These calculated values have been blurred a little, so none is exact.

Note on Cd0.6875Mg0.3125S0.75Se0.25/MgSe grown on InP(001): ΔE_v (Cd0.6875Mg0.3125S0.75Se0.25 relative to MgSe) with approximate HSE06 + spin-orbit coupling is 0.2 eV.
Evaluating the ΔE_v (Hg0.5Mg0.5Se0.125Te0.875 relative to In0.75Al0.25As0.125Sb0.875) for Hg0.5Mg0.5Se0.125Te0.875/In0.75Al0.25As0.125Sb0.875 on InSb(110) with approximate HSE06 + spin-orbit coupling gives about -0.6 eV.
Entry for In0.25Al0.75As0.25P0.75/ZnSe on GaAs(110): approximate HSE06 + spin-orbit coupling ΔE_v (In0.25Al0.75As0.25P0.75 relative to ZnSe) = about 0.40 eV.
Based on approximate HSE06 + spin-orbit coupling, the ΔE_v (InAs relative to Al0.5625Ga0.4375Sb) for InAs/Al0.5625Ga0.4375Sb on InAs0.8125Sb0.1875(001) is estimated at about -0.33 eV.
The approximate HSE06 + spin-orbit coupling functional places the ΔE_v (GaAs0.75P0.25 relative to In0.0625Al0.9375As0.625P0.375) for GaAsP (P content 25%)/In0.0625Al0.9375As0.625P0.375 grown on GaAs(001) at 0.62 eV.
In this work, the ΔE_v (La0.5Bi0.5ScO3 relative to SrZrO3) for La0.5Bi0.5ScO3/SrZrO3 grown on Sr0.5Pb0.5Zr0.5Sn0.5O3(001) at the approximate dielectric-dependent hybrid + spin-orbit coupling level is 1.14 eV.
For the ΔE_v (In0.375Al0.625As relative to In0.875Al0.125As) of In0.375Al0.625As/In0.875Al0.125As on InP(001), approximate HSE06 + spin-orbit coupling yields about -0.4 eV.
If approximate dielectric-dependent hybrid + spin-orbit coupling is used for β-Al0.5In0.5GaO3/β-Ga2O3 grown on β-Al0.5In0.5GaO3(010) (remark: this method failed a lab check: barrier for holes), the resulting ΔE_v (β-Al0.5In0.5GaO3 relative to β-Ga2O3) is 0.23 eV.
Note that the approximate HSE06 + spin-orbit coupling ΔE_v (Si0.125Ge0.875 relative to In0.125Ga0.875As0.875P0.125) for SiGe (Ge content 87.5%)/In0.125Ga0.875As0.875P0.125 grown on GaAs(110) is 0.47 eV.
Within approximate HSE06 + spin-orbit coupling, the ΔE_v (Al0.5625Ga0.4375As0.875P0.125 relative to In0.625Ga0.375P) for Al0.5625Ga0.4375As0.875P0.125/InGaP (In content 62.5%) grown on GaAs(001) comes to -0.13 eV.
For GaAs/AlAsSb (Sb content 25%) grown on GaAs(110), the ΔE_v (GaAs relative to AlAs0.75Sb0.25) at the approximate HSE06 + spin-orbit coupling level of theory is about -0.03 eV.
